Estimates from a network trained on simulations for known or invented materials (not simulated directly):

| Crystal | Space group | Functional | Slope of E_g versus pressure [meV/GPa] |
|---|---|---|---|
| C12H12Cl2CoN2 | P-1 | ML-r2SCAN+rVV10 | -28 |
| Ba₂Cu(PO₄)₂ | #2 | ML-r²SCAN | 10 |
| CPO₄ | #65 | ML-r²SCAN | -7 |
| hafnium titanate (HfTiO₄) | #12 | ML-r²SCAN | 10 |
| Ca₂CrZrO₆ | #139 | ML-r2SCAN+U | 0 |
| BaNa₂CdSiO₅ | #82 | ML-r²SCAN | 47 |
| Sr4Se3S | P3m1 | ML-r2SCAN+rVV10 | -42 |
| Sr2RhScO5 | P21 | ML-r2SCAN+U | 11 |
| cubic zirconium molybdate | #198 | ML-r²SCAN | 17 |
| SrMg₂BeSe₄ | #122 | ML-r²SCAN | -14 |
| Na₂ZnGeO₄ | #7 | ML-r2SCAN+U | 36 |
| TaTcO₄ | #65 | ML-r2SCAN+U | -15 |
| GdAgOSe | #129 | ML-r²SCAN | 36 |
| lanthanum fluoride selenide (LaSeF) | #187 | ML-r²SCAN | -6 |
| Rb2HfI6 | Fm-3m | ML-r2SCAN+rVV10 | -123 |